## tetragonal AgPt₂Sc₂ (space group No. 139), Vac_Sc (q = 0), scandium-rich environment
ML-r²SCAN results
E_form: 3.1 eV

## orthorhombic Ni₅Ta₂ (space group No. 72)
ML-r²SCAN results
B0: 237 GPa